# Surrogate-model predictions for known or invented materials (not calculations)

crystal; space group; theory; C12 [GPa]
CsRbCuO2; P312, trigonal; ML-DFT (r2SCAN); 23
K2Rb3Tm5S10O40; P21/c; ML-DFT (r2SCAN); 21
LaMgIn2; P4/mmm, tetragonal; ML-DFT (r2SCAN); 30
Sc2Cu4Sb5; I4/mmm, tetragonal; ML-DFT (r2SCAN); 60
ordered Hf0.5Zr0.5Co2; F222, orthorhombic; ML-DFT (r2SCAN); 125
DyRu2SiC; Cmcm, orthorhombic; ML-DFT (r2SCAN); 146
LiSrAl; P-6m2; ML-DFT (r2SCAN); 16
YPd2ZnAl; I-4m2, tetragonal; ML-DFT (r2SCAN); 103
CaLa2GeO6; Cm, monoclinic; ML-DFT (r2SCAN); 81
Sr2Ir2Cu; Immm, orthorhombic; ML-DFT (r2SCAN); 82
Ti2Te3; P2_1/m, monoclinic; ML-DFT (r2SCAN); 23
Sc6Mn3In4Ga2Co3; P-62m, hexagonal; ML-DFT (r2SCAN); 56
V6MnBi2; P-62m, hexagonal; ML-DFT (r2SCAN); 51
NiTiF6; P-31c, trigonal; ML-r2SCAN+U; 11
Sc5S7; C2/m, monoclinic; ML-DFT (r2SCAN); 56
Ni4GeN2S; P-6m2, hexagonal; ML-DFT (r2SCAN); 121
Y2RuGa3; P6_3/mmc, hexagonal; ML-DFT (r2SCAN); 67
FrHgCl3; Pm-3m, cubic; ML-r2SCAN+rVV10; 28
Ba3Te2S; I4/mmm; ML-r2SCAN+rVV10; 27
Sc5Y4Ag; P4/mmm, tetragonal; ML-DFT (r2SCAN); 24
DyPtGa2; Cmcm, orthorhombic; ML-DFT (r2SCAN); 72
Sr2PdPtB2; Pmmm, orthorhombic; ML-DFT (r2SCAN); 46
PbPBS4; P2_1, monoclinic; ML-r2SCAN+rVV10 and r2SCAN; 15
Nb5Co4Re; P4/mmm, tetragonal; ML-DFT (r2SCAN); 153